Values estimated by a neural network for real and hypothetical materials (not simulated directly).

With ML-DD-RSH-CAM with spin-orbit coupling, we obtain for Ga$_{3}$TmN$_{4}$ in Pm (remark: 4f levels left out) a predicted electronic band gap of 3.3 eV.
Calculations on CuBeSe$_{2}$ in Pna2$_{1}$ with ML-GW (G₀W₀@r²SCAN) yield a predicted electronic band gap of 0.6 eV.
With ML-HSEsol, we obtain for Ca$_{4}$ZnO$_{5}$ in R$\bar{3}$m a predicted electronic band gap of 5.0 eV.
With ML-HSE06, we obtain for In$_{3}$Te$_{6}$Au$_{3}$Se in Fdd2 a predicted electronic band gap of 0.8 eV.
Calculations on SrZn4S5 in R32 with ML-G0W0 with spin-orbit coupling yield a predicted electronic band gap of 3.5 eV.
Calculations on NaPd$_{2}$O$_{3}$ in P$\bar{3}$m1 with ML-HSE06 yield a predicted electronic band gap of 1.9 eV.
Calculations on Cs$_{6}$TlAlSb$_{4}$ in P2$_{1}$/m with ML-G0W0 with spin-orbit coupling yield a predicted electronic band gap of 1.4 eV.
With ML-HSE06, we obtain for CaAl$_{2}$Hf$_{2}$O$_{8}$ in P$\bar{1}$ a predicted electronic band gap of 6.5 eV.
Calculations on BeZrN$_{2}$ in P3m1 with ML-HSE06 yield a predicted electronic band gap of 3.0 eV.
Calculations on LiCuSi$_{2}$B$_{12}$ in P$\bar{1}$ with ML-HSE06 yield a predicted electronic band gap of 2.0 eV.
Calculations on AlNb$_{3}$N$_{6}$ in P2$_{1}$/m with ML-HSE06 yield a predicted electronic band gap of 1.4 eV.
With ML-HSE06, we obtain for NaAl$_{2}$O$_{2}$(PO$_{4}$) in C2/c a predicted electronic band gap of 6.5 eV.